Predictions of a model fitted to DFT for known or invented materials (not first-principles results)

* LiAl5CoPdPt2 (#38): ML-DFT-r2SCAN spectral reflectance R(λ) at 650 nm 55 %
* BaPt2GaFe (#129): ML-DFT-r2SCAN spectral reflectance R(λ) at 650 nm 55 %
* Sc5MgAu6 (#71): ML-DFT-r2SCAN spectral reflectance R(λ) at 650 nm 55 %
* MnPdPtAg (P2/m): ML-DFT-r2SCAN spectral reflectance R(λ) at 650 nm 60 %
* YMgSi3 (I4mm): ML-DFT-r2SCAN spectral reflectance R(λ) at 650 nm 61 %
* Pd2HfAl (#123): ML-DFT-r2SCAN spectral reflectance R(λ) at 650 nm 60 %
* Cu2Sn2O5 (#1): ML-r²SCAN+rVV10 spectral reflectance R(λ) at 650 nm 17 %
* Sr3In9Ga24As2 (#12): ML-DFT-r2SCAN spectral reflectance R(λ) at 650 nm 75 %
* Sr3ScAu4 (Pc): ML-DFT-r2SCAN spectral reflectance R(λ) at 650 nm 57 %
* Ra4O3I (#221): ML-DFT-r2SCAN spectral reflectance R(λ) at 650 nm 6 %
* Y2Ti3Zn2 (#160): ML-DFT-r2SCAN spectral reflectance R(λ) at 650 nm 56 %
* Ta3Cr2Hf2 (#12): ML-DFT-r2SCAN spectral reflectance R(λ) at 650 nm 56 %